These calculated values have been blurred a little, so none is exact.

The short answer is that the approximate r²SCAN conduction band offset (Ge less Si) for the Ge-on-Si(111) heterointerface is about 0.35 eV.
In the approximate r2SCAN+rVV10 with HSE06 band edges description of SnSe2 on ZrSe2, the electron barrier from the lower sheet into the upper is -0.21 eV.
At the approximate HSE level, the binding energy (positive if they attract) (Fe_Ga(0) + O_N(+1) → Fe_Ga–O_N(+1)) for an O–Fe defect pair (ON–FeGa) in GaN (gallium nitride) is about 0.1 eV.
The upper bound on the migration barrier (in all three dimensions) that approximate r²SCAN assigns to Ga migration by the vacancy mechanism in GeO2 (P42/mnm, rutile, on Ge's site, paired with a vacancy of Ge, charge -5) (remark: The guest and the vacancy have formal charges of one sign, so they may repel, and be kept together only by the definition) is about 2.84 eV.
Approximate HSE06 + spin-orbit coupling puts the segregation energy from the bulk for B_Si at the a-Ti0.50Si0.50/Si contact (plane 5, site 3, 4 Si neighbours, sample 6) at about -0.64 eV.
Property: binding energy (positive if they attract) (Cl_O(+1) + v_Al(+1) → Cl_O–v_Al(+2)); system: a vacancy–Cl defect pair (VAl–ClO) in corundum (Al2O3) (remark: Cl_O–v_Al(+2) can rearrange into a lower defect; Cl_O–v_Al can rearrange into a lower defect; the host may rearrange around v_Al(+1); v_Al can rearrange into a lower defect); approximate PBE0 value: about 2.84 eV.
The value we adopt for the approximate HSE06 + spin-orbit coupling hole barrier from the first layer into the second of a Cd0.75Zn0.25Se/Zn0.625Cd0.375Se0.6875Te0.3125 heterostructure, (001) orientation, at the in-plane lattice constant of Hg0.1875Mg0.8125Se is -0.50 eV.
The electron barrier that approximate r2SCAN with HSE06 band edges assigns to Zr5Ge3 on InGaP2(110) (remark: this method failed its lab check) is about 0.79 eV.
Here the binding energy (positive if they attract) (between neutral defects) for a vacancy–N defect pair (VO–NO) in InGaZnO4 (indium gallium zinc oxide) (P2/m, monoclinic, atomically ordered alloy) is given by approximate HSE as 1.00 eV.
In the case of the Si0.75Ge0.25/Si(110) heterostructure with an interfacial Ge or Si atom replaced by N (incorporated dose: 1.19x10^14 at/cm2) (remark: another sort of site lies lower; the alloy is an ordered stand-in), the segregation energy (from the interior of Si) from approximate HSE is -0.16 eV.
[approximate r²SCAN] The upper bound on the migration barrier (in all three dimensions) for diffusion of the Au(Ni)-Va(Ni) complex in orthorhombic NiSi (Pnma, orthorhombic) is about 2.63 eV.
Here the hole barrier for the NiSi2(111)–monolayer BiOBr interface (remark: this method failed a lab check: a barrier's change between two contacts, against spectra) is given by approximate r2SCAN+rVV10 with HSE06 band edges as about 2.92 eV.
According to approximate HSE, the binding energy (positive if they attract) (between neutral defects) for a Zr–F defect pair (ZrAl–FO) in α-Al2O3 equals about 1.7 eV.
Going by approximate r²SCAN, the upper bound on the migration barrier (in all three dimensions) for Si(i) migration in bulk 2H-MoS2 (P63/mmc, hexagonal, charge state 0) should be 2.62 eV.
For a WTeSe/GeSe van der Waals heterostructure, approximate r2SCAN+rVV10 with HSE06 band edges gives the electron barrier from the lower sheet into the upper as -0.62 eV.
For an Ag0.5K0.5TaO3/SrZrO3 heterostructure, (001) orientation, at the in-plane lattice constant of PrScO3 (remark: this method failed a lab check: barrier for electrons), the approximate dielectric-dependent hybrid + spin-orbit coupling electron barrier from the first layer into the second is 1.75 eV.
